Predictions of a model fitted to DFT for materials that may not exist (not calculations).

Task: estimate the ML-HSE06 result for V2MgZr2F14 [C2/m].
Answer: reflectivity below the band gap 0.039

Q: What does ML-HSE06 give for CaZnCuF6 [P-31c, #163]?
A: The reflectivity below the band gap is 0.037.

Q: What does ML-r2SCAN give for Li16Dy2Nb4CO23 [P-1, #2]?
A: The reflectivity below the band gap is 0.10.

Q: What does ML-HSE06 give for Sr2YPO6 [Fm-3m]?
A: The reflectivity below the band gap is 0.09.

Task: estimate the ML-r2SCAN result for Sr3In2N4 [Pnna, #52].
Answer: reflectivity below the band gap 0.19

Task: estimate the ML-r2SCAN+U and HSE06 result for KBaAsO3 [Cmce].
Answer: reflectivity below the band gap 0.07

Q: What does ML-HSE06 give for Ag2TeSe2O [Cc]?
A: The reflectivity below the band gap is 0.24.

Q: What does ML-r2SCAN give for Cl2Li4O9 [C2/m]?
A: The reflectivity below the band gap is 0.044.

Q: What does ML-r2SCAN give for HgMo2O7 [P21/c, #14]?
A: The reflectivity below the band gap is 0.12.

Q: What does ML-r2SCAN and r2SCAN+rVV10 give for BaSrTeSe [R3m]?
A: The reflectivity below the band gap is 0.15.

Q: What does ML-r2SCAN give for HfW2O8 (hafnium tungstate) [C2/c, #15]?
A: The reflectivity below the band gap is 0.12.

Q: What does ML-r2SCAN give for MgZnAsPPdS8 [C2/m, #12]?
A: The reflectivity below the band gap is 0.19.

Task: estimate the ML-r2SCAN+U and HSE06 result for Zn2Pt3O8 [C2/m, #12].
Answer: reflectivity below the band gap 0.16

Task: estimate the ML-r2SCAN result for Tl3ScO3 [C2/m].
Answer: reflectivity below the band gap 0.20

Task: estimate the ML-r2SCAN result for Ba3MgO4 [I4/mmm].
Answer: reflectivity below the band gap 0.11

Task: estimate the ML-HSE06 result for CuCoBaF6 [P312, #149].
Answer: reflectivity below the band gap 0.039

Task: estimate the ML-r2SCAN and r2SCAN+rVV10 result for BiSb2S5 [C2/m, #12].
Answer: reflectivity below the band gap 0.29

Q: What does ML-r2SCAN and r2SCAN+rVV10 give for ZnGaInS4 [I-4, #82]?
A: The reflectivity below the band gap is 0.16.

Q: What does ML-HSE06 give for GeH4N3Rb [Pnma, #62]?
A: The reflectivity below the band gap is 0.07.

Task: estimate the ML-HSE06 result for Mn3ZrTi2O9 [Cm, #8].
Answer: reflectivity below the band gap 0.14

Q: What does ML-HSE06 give for DyNiB3O7 [Cmme, #67]?
A: The reflectivity below the band gap is 0.09.

Task: estimate the ML-r2SCAN result for Na4Y3BiO8 [R-3m, #166].
Answer: reflectivity below the band gap 0.10

Task: estimate the ML-r2SCAN and HSE06 result for double perovskite Sr2EuSbO6.
Answer: reflectivity below the band gap 0.10

Q: What does ML-HSE06 give for AsSbS3 [Ima2, #46]?
A: The reflectivity below the band gap is 0.20.